MoZnN2 in P3m1, (11-22) facet
functional: ML-DFT (r2SCAN)
ionisation energy: 4.17 eV

TiN(001) on Sr-ended SrSnO3(010) (orthorhombic perovskite structure)
functional: ML-r2SCAN+rVV10
remark: this method failed a lab check
separation work: 0.91 J m⁻²